Compound, Method, Remark, Mean coordination
"amorphous silicon-carbon-nitrogen (26 at.% Si, 50 at.% C and 24 at.% N, 2.506 g/cm3)", ML-r2SCAN+rVV10, a learned potential made the glass; the potential biases the coordination, 3.2
a-Ge0.59S0.22Zn0.19, ML-r2SCAN+rVV10, a learned potential made the glass, 4.0
amorphous Si33Ge31Se36, ML-r2SCAN+rVV10, a learned potential made the glass, 3.3
a-Si0.81Ga0.1Ge0.09, ML-r2SCAN+rVV10, a learned potential made the glass, 5.5
amorphous Ca0.81Ti0.19 alloy, ML-DFT (r2SCAN), a learned potential made the glass, 12.2
a-Ge0.43Se0.33Ga0.12As0.12, ML-r2SCAN+rVV10, a learned potential made the glass, 3.3
amorphous Si55H37N8 at 1.817 g/cm³, ML-r2SCAN+rVV10, a learned potential made the glass; the potential biases the coordination, 3.8
a-Mg0.34Te0.24Sb0.23Se0.19, ML-r2SCAN+rVV10, a learned potential made the glass, 4.1
amorphous W62Y8P20Al10, ML-DFT (r2SCAN), a learned potential made the glass, 11.8
amorphous Cu62Al38, ML-DFT (r2SCAN), a learned potential made the glass, 11.8
a-S0.58Zr0.42, ML-r2SCAN+rVV10, a learned potential made the glass, 6.7
a-Si0.71N0.21H0.04O0.04 (1.671 g/cm3), ML-r2SCAN+rVV10, a learned potential made the glass; the potential biases the coordination, 3.5
a-Sb0.33Se0.3Ge0.28S0.09, ML-r2SCAN+rVV10, a learned potential made the glass, 2.9
amorphous Mo0.7B0.21Sc0.09 alloy, ML-DFT (r2SCAN), a learned potential made the glass, 12.2
a-Se0.54Sb0.32Zr0.14, ML-r2SCAN+rVV10, a learned potential made the glass, 3.3
amorphous Ni0.71Ir0.18P0.11 alloy, ML-DFT (r2SCAN), a learned potential made the glass, 12.0
a-Co0.48S0.21B0.17Fe0.14, ML-DFT (r2SCAN), a learned potential made the glass, 10.3
amorphous Fe0.4B0.27Nb0.23Co0.1 alloy, ML-DFT (r2SCAN), a learned potential made the glass, 11.8
a-Se0.59Ge0.24Ta0.11As0.06, ML-r2SCAN+rVV10, a learned potential made the glass, 3.2
amorphous Co0.58Zr0.25Fe0.17 alloy, ML-DFT (r2SCAN), a learned potential made the glass, 12.4
a-Si0.67As0.23Zr0.1, ML-r2SCAN+rVV10, a learned potential made the glass, 5.5
a-Te0.55Ge0.34Si0.06S0.05, ML-r2SCAN+rVV10, a learned potential made the glass, 2.8
a-Si0.45Co0.3W0.25 (3.075 g/cm3), ML-r2SCAN+rVV10, a learned potential made the glass; the potential biases the coordination, 7.6
"a-SiNH (atomic ratio Si:N:H = 29:18:53, 2.464 g/cm3)", ML-r2SCAN+rVV10, a learned potential made the glass; the potential biases the coordination, 3.8
a-Te0.49Se0.41Ge0.05Si0.05, ML-r2SCAN+rVV10, a learned potential made the glass, 2.3
a-Cr0.72Si0.19N0.09 (3.056 g/cm3), ML-r2SCAN+rVV10, a learned potential made the glass; the potential biases the coordination, 7.5
amorphous Fe0.68B0.12Y0.11Zr0.09 alloy, ML-DFT (r2SCAN), a learned potential made the glass, 11.8
amorphous Fe0.7Ta0.14C0.09Co0.07 alloy, ML-DFT (r2SCAN), a learned potential made the glass, 12.2
a-Si0.81Ge0.13Sn0.06, ML-r2SCAN+rVV10, a learned potential made the glass, 5.3
a-Al0.73H0.27 (1.896 g/cm3), ML-r2SCAN+rVV10, a learned potential made the glass; the potential biases the coordination, 5.5
a-W0.91Ti0.06N0.03, ML-DFT (r2SCAN), a learned potential made the glass, 12.6
amorphous Ge44As13Se43, ML-r2SCAN+rVV10, a learned potential made the glass, 3.0